Estimates, from a fitted model

For each compound: ML-estimated formation enthalpy [eV atom⁻¹]; ML-estimated Debye temperature [K]; ML-estimated shear modulus [GPa]; ML-estimated bulk modulus [GPa]; ML-estimated volume per atom [Å³]
Se8H: 0.05 153 8.6 14.4 25
Mn7GeO12: -2.0 527 61 174 10.3
Sr2GdMn2O6Cl: -2.8 374 50 99 14.4
PrMn3: -0.08 265 35.2 64 18.3
ZnH2: 0.04 326 15.6 23.2 11.1
Al3Mn2: -0.26 508 66 108 14.1
GaH3O3: -1.5 524 38.0 61 8.0
Cmcm NiTi2O5: -2.8 607 76 175 11.1
Si3S2: -0.44 391 27.2 36.0 21
Sn7Eu2: -0.52 188 22.5 47.2 27
hexagonal ErH3: -0.62 421 55 89 9.3
PtFe2Rb6F16: -2.7 233 15.0 30.7 16.7
Sr3P: -0.73 169 7.7 20.2 43
Cd2Mn: 0.03 227 28.9 59 19.3
LiS: -1.1 401 19.9 31.8 17.0
BaMg(SiO3)2: -3.3 475 47.0 80 13.1